ML-r2SCAN+rVV10 with HSE06 band edges gives the Ta₂Se–1L HfS₂ interface (remark: this method failed a lab check) a Φ_Bn of 0.23 eV.
ML-HSE06 hybrid DFT predicts that Ge–Hf–Sr–O–N glass (25.1 at.% Ge, 7.7 at.% Hf, 5.8 at.% Sr, 41.1 at.% O and 20.2 at.% N) (remark: a learned potential made the glass) has an estimated band gap (tail states included) of 3.71 eV.